Output of a DFT surrogate for materials that may not exist (not simulated directly)

When amorphous Zr-La-Ta-Te-O (cation ratio Zr:La:Ta:Te = 39:24:19:18) is calculated with ML-r2SCAN (remark: a learned potential made the glass), the static dielectric constant is 21.0.